Q: What does ML-r²SCAN give for Rb6Ca6Si6Bi in P-1, #2?
A: The plasma energy ħω_p is 0.84 eV.

Task: estimate the ML-r²SCAN result for Ti4OTa2N in P-3m1.
Answer: plasma energy ħω_p 3.70 eV

Q: What does ML-r²SCAN give for ZrB12 (zirconium dodecaboride) in Fm-3m, #225?
A: The plasma energy ħω_p is 6.37 eV.

Task: estimate the ML-r²SCAN result for IrPt2Si2 in C2/m, #12.
Answer: plasma energy ħω_p 4.65 eV

Q: What does ML-r²SCAN give for HfZrGe2 in P3?
A: The plasma energy ħω_p is 2.37 eV.

Q: What does ML-r²SCAN give for Ca3Al2Sb4Pd10Au4 in Immm, #71?
A: The plasma energy ħω_p is 3.53 eV.

Task: estimate the ML-r²SCAN result for Pt8GaAl2 in Immm, #71.
Answer: plasma energy ħω_p 3.90 eV

Q: What does ML-r²SCAN give for YNb2Mn9 in C2/m, #12?
A: The plasma energy ħω_p is 1.23 eV.